1. Cr7Mn7HfSrB24 (space group P-4m2), Mn diffusion via vacancies, path: the easiest: ML-r²SCAN on a learned potential's paths migration barrier 3.4 eV
2. CuBaO2 (space group Cmcm), O diffusion via vacancies, ion charge: -2, path: the easiest: ML-r²SCAN on a learned potential's paths migration barrier 1.1 eV
3. Ba2GeO4 (space group P21/c), Ba diffusion via vacancies, ion charge: 2, path: the easiest: ML-HSE06 on a learned potential's paths migration barrier 1.5 eV
4. SnScCuSe3 (space group P21/m), Sc diffusion via vacancies, ion charge: 2, path: the easiest: ML-r²SCAN+rVV10 on a learned potential's paths migration barrier 1.4 eV